Neural-network predictions for materials that may not exist:

Task: estimate the ML model of the study of a defect (r2SCAN, against HSE06's band edges, with one trapped carrier's self-interaction removed) result for zirconium at the tantalum position in monoclinic YTaO4 (yttrium tantalate) (P2/c) (remark: further charges may be stable).
Answer: energy of formation of the defect with the Fermi energy at the gap centre, in the growth limit that favours it -0.11 eV

Q: What does ML-r2SCAN+rVV10 with HSE06 band edges give for the lithium interstitial in monoclinic SbSe2 (C2/m) (defect formation energy minimized over growth conditions) (remark: further charges may be stable)?
A: The defect formation energy E^f for a mid-gap Fermi level is 0.60 eV.

Task: estimate the ML model of the study of a defect (r2SCAN+rVV10, against HSE06's band edges) result for F on S's site in AgCuInGaS4 (I-4) (remark: further charges may be stable).
Answer: energy of formation of the defect with the Fermi energy at the gap centre, in the growth limit that favours it 1.16 eV

Task: estimate the ML-r2SCAN with HSE06 band edges result for a vacancy on the sulfur sublattice in tetragonal AuIn2PS2 (I-4m2) (defect formation energy minimized over growth conditions) (remark: further charges may be stable).
Answer: defect formation energy E^f for a mid-gap Fermi level 1.37 eV

Q: What does ML-r2SCAN with HSE06 band edges give for a vacancy on the oxygen sublattice in monoclinic GaRhO3 (C2/m) (defect formation energy minimized over growth conditions) (remark: further charges may be stable)?
A: The defect formation energy E^f for a mid-gap Fermi level is 1.54 eV.

Q: What does ML-r2SCAN+rVV10 with HSE06 band edges give for nitrogen at the selenium position in monoclinic RbBSe3 (P21/c) (defect formation energy minimized over growth conditions) (remark: further charges may be stable)?
A: The defect formation energy E^f for a mid-gap Fermi level is 2.58 eV.

Q: What does ML-r2SCAN+rVV10 with HSE06 band edges give for a calcium self-interstitial in monoclinic BaCa5Te6 (C2/m) (defect formation energy minimized over growth conditions) (remark: further charges may be stable)?
A: The defect formation energy E^f for a mid-gap Fermi level is 1.20 eV.

Task: estimate the ML-r2SCAN with HSE06 band edges result for a vacancy on the scandium sublattice in cubic Sc2O3 (scandia) (Ia-3) (defect formation energy minimized over growth conditions) (remark: further charges may be stable).
Answer: defect formation energy E^f for a mid-gap Fermi level 2.19 eV

Q: What does ML-r2SCAN with HSE06 band edges give for a carbon-on-nickel antisite in triclinic C14H20N6NiS4 (P-1) (defect formation energy minimized over growth conditions) (remark: further charges may be stable)?
A: The defect formation energy E^f for a mid-gap Fermi level is 2.06 eV.

Q: What does an ML model of the study of a defect (r2SCAN, against HSE06's band edges) give for titanium at the germanium position in orthorhombic TcAlGe (Cmcm) (remark: further charges may be stable)?
A: The energy of formation of the defect with the Fermi energy at the gap centre, in the growth limit that favours it is 1.42 eV.

Q: What does an ML model of the study of a defect (r2SCAN, against HSE06's band edges) give for the hydrogen interstitial in tetragonal ordered Ge0.25Si0.75 (P-4m2) (remark: further charges may be stable)?
A: The energy of formation of the defect with the Fermi energy at the gap centre, in the growth limit that favours it is 2.12 eV.

Q: What does ML-r2SCAN+rVV10 with HSE06 band edges give for platinum at the cadmium position in tetragonal ordered Cd0.5Mg0.5Te (I-42d) (defect formation energy minimized over growth conditions) (remark: further charges may be stable)?
A: The defect formation energy E^f for a mid-gap Fermi level is 2.05 eV.

Task: estimate the ML-r2SCAN with HSE06 band edges result for K on Ba's site in BaPtH3 (I4/mmm) (in the growth that favours it most) (remark: further charges may be stable).
Answer: defect formation energy E^f for a mid-gap Fermi level 0.56 eV

Q: What does ML-r2SCAN with HSE06 band edges give for a vacancy on the germanium sublattice in tetragonal BaSrCa3GeS6 (P4mm) (defect formation energy minimized over growth conditions) (remark: further charges may be stable)?
A: The defect formation energy E^f for a mid-gap Fermi level is 0.30 eV.

Task: estimate the ML-r2SCAN with HSE06 band edges result for indium at the zirconium position in orthorhombic ZrO2 (zirconium dioxide) (Pbca) (defect formation energy minimized over growth conditions) (remark: further charges may be stable).
Answer: defect formation energy E^f for a mid-gap Fermi level 0.32 eV

Task: estimate the ML model of the study of a defect (r2SCAN, against HSE06's band edges) result for the gold interstitial in trigonal NaLi3B4C4 (P-3m1) (remark: further charges may be stable).
Answer: energy of formation of the defect with the Fermi energy at the gap centre, in the growth limit that favours it 6.06 eV